Machine-learning estimates, not calculations

estimated HSE06 gives a defect pair of yttrium incorporated on the magnesium sublattice and sulfur incorporated on the oxygen sublattice (Y_Mg–S_O) in MgO (magnesia) a binding energy Eb ((S_O–Y_Mg)^• formed from S_O^× + Y_Mg^•, positive means attraction) of -0.01 eV.
ML-HSE06 predicts that a defect pair of interstitial oxygen and niobium incorporated on the gallium sublattice (O_i–Nb_Ga) in GaN (gallium(III) nitride) (remark: shallow levels aren't counted) has a (2+/0) level's depth below the conduction band minimum of 1.48 eV.